Rough figures, taken from calculations and perturbed at random

When Be on In's site next to a vacancy of P in zinc-blende InP is calculated with approximate HSE06, the binding energy (Fermi level at the valence band's top) is 0.92 eV. When a nearest-neighbor pair of a vacant O site and substitutional Ta on the Hf sublattice in HfZrO4 (Pc) (an ordered alloy) is calculated with approximate HSE06, the binding energy (positive if they attract) (Ta_Hf(0) + v_O(0) → Ta_Hf–v_O(0)) is 0.1 eV. When the 1NN complex of substitutional Te on the As site with O at a site normally held by As in B3 AlAs is calculated with approximate HSE06 (remark: the host may rearrange around O_As–Te_As(0)), the binding energy, neutral complex from neutral partners is 1.74 eV. When a complex of C on the O site and a N atom occupying an O site in β-Ga2O3 is calculated with approximate HSE06, the E_B (neutral) is 1.86 eV. When substitutional Ga on the Al site and Y at a site normally held by Al side by side in α-Al2O3 is calculated with approximate HSE06 (remark: some electrons of Ga_Al(-2) may be the host's own), the reaction energy gain for Ga_Al(-2) + Y_Al(0) → Ga_Al–Y_Al(-2) is 0.89 eV. We ran approximate HSE06 on a single Ca atom replacing Hf and Sr at a site normally held by Hf side by side in monoclinic HfO2 (remark: the host may rearrange around Ca_Hf–Sr_Hf(0); the host may rearrange around Ca_Hf(0); the host may rearrange around Sr_Hf(0)) and found that its binding energy in the neutral charge state is 0.18 eV. We ran approximate HSE06 on the nearest-neighbour pair of the Zn_Ga substitutional defect and a vacancy left by a missing Ga atom in InGaZnO4 (P2/m) (an ordered alloy) (remark: the host may rearrange around Zn_Ga–v_Ga(0); the host may rearrange around v_Ga(0); v_Ga can rearrange into a lower defect) and found that its binding energy of the neutral pair is 1.03 eV. We ran approximate HSE06 on Al on Ga's site next to Mn on Ga's site in wurtzite GaN (P63mc) and found that its neutral-state association energy is 0.48 eV.